Formula & Symmetry & Theory & Formation energy from the elements [eV atom⁻¹] \\
\hline
monoclinic N$_{20}$H$_{22}$O$_4$ & No. 5 & ML-r2SCAN+rVV10 & -0.22 \\